Estimates, from a fitted model

compound | ML-estimated lattice parameter a [Å]
Cu2BeSnSe4 (space group I-42m) = 5.517
K6PbO5 (space group I4mm) = 8.35
TiFeP (space group P-62m) = 5.873
La5Mg5Al12S4Si6 (space group P4/mmm) = 4.356
Zn5Sn2Al (space group I4/mcm) = 8.31
LaCeFe10 (space group P6/mmm) = 7.41
CeB2Pd2C (space group I4/mmm) = 3.873
Ba3Lu2Co5O11 (space group F-43m) = 6.35
KBa4Sb3O12 (space group Im-3m) = 7.79
Ti3SiIr (space group P213) = 7.09
Br13N2 (space group R-3m) = 8.73
Ca3.73Dy0.27Bi3 (space group I-43d) = 10.31
Ba3In4Pd3O12 (space group I4/mcm) = 6.67
Bi0.5Er0.5PO4 (space group I41/amd) = 7.71
Mo0.07Ni0.93 (space group Fm-3m) = 6.008
AsPt3 (space group Pm-3m) = 4.364
MgGdO (space group P-62m) = 4.453
BaEuSbF (space group P4/nmm) = 4.686
Cu3RhO (space group Pm-3m) = 3.928
Sn4Sb3 (space group R-3m) = 4.325
TiSb0.59Pd1.41 (space group I4/mmm) = 5.790
PrSc2 (space group P63/mmc) = 4.216
CeP12W4 (space group Im-3) = 8.19
Pb3DyRu2O9 (space group P63/mmc) = 6.254